{"compound": "Ca9SiC9Se3", "space_group": "Pmm2", "method": "ML-r2SCAN meta-GGA", "bulk modulus [GPa]": 63}
{"compound": "F6 Re1 V1", "space_group": "P2_1/m, no. 11", "method": "ML-r2SCAN+U", "bulk modulus [GPa]": 37.1}
{"compound": "SrCu3Ge", "space_group": "P4/nmm", "method": "ML-DFT (PBEsol)", "bulk modulus [GPa]": 79}
{"compound": "Al1 Cu4 K2 La2 S12 Sb3", "space_group": "P-1, no. 2", "method": "ML-r2SCAN meta-GGA", "bulk modulus [GPa]": 35.0}
{"compound": "AgCuAs2O6", "space_group": "C2/c", "method": "ML-r2SCAN meta-GGA", "bulk modulus [GPa]": 42.0}
{"compound": "Cu2ZrTeNSn", "space_group": "C2/m", "method": "ML-r2SCAN meta-GGA", "bulk modulus [GPa]": 68}
{"compound": "Fr2 Pt1 Se2", "space_group": "Immm, no. 71", "method": "ML-r2SCAN+rVV10", "bulk modulus [GPa]": 32.2}
{"compound": "Ni2 O6 Rb1 Sn1", "space_group": "R3, no. 146", "method": "ML-r2SCAN+U", "bulk modulus [GPa]": 82}